ML estimates for known or invented materials.

Calculations on Li$_{2}$CuCrO$_{4}$ (#119) with ML-r2SCAN shifted to the HSE06 gap yield an onset of direct absorption at 10 per μm of 2.4 eV.

Calculations on Cd$_{6}$SnO$_{8}$ (#225) with ML-MS2 yield a density of 7.5 g/cm³.